Machine-learning estimates, not calculations

When Cmc21 Si2N2O(010) on R-3m KLaTe2(01-12) is calculated with surrogate r2SCAN+rVV10, the separation work is 1.47 J/m².
We ran surrogate r2SCAN+rVV10 on Fm-3m NbC(100) on Fd-3m Bi2Ru2O7(100) and found that its separation work is 1.69 J/m².
When I41/amd Sn(101) on I-42d AgInSe2(101) is calculated with surrogate r2SCAN+rVV10 (remark: this method failed a lab check: work of separation), the separation work is 0.68 J/m².
When P2$_1$/m TaSe$_3$(001) on Im$\bar{3}$m Nb(110) is calculated with surrogate r2SCAN+rVV10, the separation work is 2.62 J/m².
We ran surrogate r2SCAN+rVV10 on Pm-3m VIr3(100) on I4/mcm SrS2(001) (remark: this method failed a lab check: work of separation) and found that its separation work is 3.32 J/m².
We ran surrogate r2SCAN+rVV10 on I$\bar{4}$ Zr$_3$Te(110) on P$\bar{6}$m2 ZrTe(10$\bar{1}$0) and found that its separation work is 2.19 J/m².
We ran surrogate r2SCAN+rVV10 on I4/mmm NbPd$_3$(001) on P4$_2$/mmc PtS(101) (remark: this method failed a lab check: work of separation) and found that its separation work is 2.86 J/m².
When P63/mmc Nb2AlC(10-10) on Pm-3m Po(100) is calculated with surrogate r2SCAN+rVV10, the separation work is 1.57 J/m².
When P4/mmm BaNb$_7$O$_9$(001) on F$\bar{4}$3m GaP(110) is calculated with surrogate r2SCAN+rVV10 (remark: this method failed a lab check: work of separation), the separation work is 0.75 J/m².
We ran surrogate r2SCAN+rVV10 on Cmcm ZrSi$_2$(010) on Fd$\bar{3}$m Si(110) (remark: this method failed a lab check: work of separation) and found that its separation work is 2.87 J/m².
When Fm$\bar{3}$m Au(110) on F$\bar{4}$3m NdPdBi(110) is calculated with surrogate r2SCAN+rVV10 (remark: this method failed a lab check: work of separation), the separation work is 2.13 J/m².
We ran surrogate r2SCAN+rVV10 on a Nb(110) coating on Na$_2$O(110) (remark: this method failed a lab check: a work of adhesion's change between two substrates) and found that its ideal work of separation (W$_{sep}$) is 1.7 J/m².
We ran surrogate r2SCAN+rVV10 on P4/mbm RbAlF$_4$(001) on P6$_3$/mmc MoTe$_2$(0001) and found that its separation work is 0.15 J/m².
We ran surrogate r2SCAN+rVV10 on C2/m Ti$_8$Se$_3$(001) on F$\bar{4}$3m ZnSe(110) (remark: this method failed a lab check: work of separation) and found that its separation work is 1.56 J/m².
We ran surrogate r2SCAN+rVV10 on I4/m Nb$_5$Se$_4$(110) on P4/mmm FePt(100) and found that its separation work is 2.37 J/m².
We ran surrogate r2SCAN+rVV10 on P21/c MoO2(10-1) on R-3m Sr2NI(10-14) (remark: this method failed a lab check: work of separation) and found that its separation work is 0.86 J/m².
When hexagonal MoS2(0001) deposited on cubic Tl2PtCl6(111) is calculated with surrogate r2SCAN+rVV10, the separation work is 0.26 J/m².
We ran surrogate r2SCAN+rVV10 on an Ir(111) coating on LiF(001) (remark: this method failed a lab check: a work of adhesion's change between two substrates) and found that its ideal work of separation (W$_{sep}$) is 0.47 J/m².
When Cmcm AgCuS(001) on P$\bar{3}$m1 MgBr$_2$(0001) is calculated with surrogate r2SCAN+rVV10, the separation work is 0.22 J/m².
We ran surrogate r2SCAN+rVV10 on Pnma Cr$_3$C$_2$(001) on P6$_3$/mmc Hf$_3$Al$_3$C$_5$(0001) and found that its separation work is 3.46 J/m².
We ran surrogate r2SCAN+rVV10 on I4/mmm SrGa$_4$(101) on P6$_3$/mmc ScAl$_3$C$_3$(0001) (remark: this method failed a lab check: work of separation) and found that its separation work is 2.39 J/m².
When a CuZn(110) coating on WO$_3$(010) is calculated with surrogate r2SCAN+rVV10 (remark: this method failed a lab check: a work of adhesion's change between two substrates), the ideal work of separation (W$_{sep}$) is 0.84 J/m².
When P6$_3$/mmc Mo$_2$GaC(0001) on P6$_3$/mmc Ti$_3$AlC$_2$(0001) is calculated with surrogate r2SCAN+rVV10, the separation work is 5.67 J/m².
When P6$_3$/mmc NbSe$_2$(0001) on P$\bar{3}$1m CdAs$_2$O$_6$(10$\bar{1}$1) is calculated with surrogate r2SCAN+rVV10 (remark: this method failed a lab check: work of separation), the separation work is 0.26 J/m².